# Surrogate-model predictions

At the ML-r²SCAN+rVV10 level, Sr5Ba3Te8 (R-3m) shows a vibrational Helmholtz energy A_vib at 1000 K of -541 meV per atom.